{"compound": "Fd-3m MgAl2O4(110) on Pm-3m BaZrO3(110)", "method": "ML-r2SCAN+rVV10", "remark": "this method failed a lab check", "interface separation energy [J m-2]": 2.91}
{"compound": "Ti2O(0001) on AlF3(01-12)", "method": "ML-r2SCAN+rVV10", "remark": "this method failed a lab check", "interface separation energy [J m-2]": 1.46}
{"compound": "CoPt(100) on AlTaO4(010)", "method": "ML-r2SCAN+rVV10", "remark": "this method failed a lab check", "interface separation energy [J m-2]": 1.57}
{"compound": "ε-GaSe(0001) on FeNi3(110), coincidence cell 3", "method": "ML-r2SCAN+rVV10", "remark": "this method failed a lab check", "interface separation energy [J m-2]": 1.09}
{"compound": "ScB2(11-20) on RbI(100)", "method": "ML-r2SCAN+rVV10", "remark": "this method failed a lab check", "interface separation energy [J m-2]": 0.55}
{"compound": "WO3(001) on CuRhO2(01-12)", "method": "ML-r2SCAN+rVV10", "remark": "this method failed a lab check", "interface separation energy [J m-2]": 0.84}
{"compound": "ZrTe2(0001) on WS2(0001)", "method": "ML-r2SCAN+rVV10", "remark": "this method failed a lab check", "interface separation energy [J m-2]": 0.29}
{"compound": "YP(100) on Ge(110)", "method": "ML-r2SCAN+rVV10", "remark": "this method failed a lab check", "interface separation energy [J m-2]": 0.99}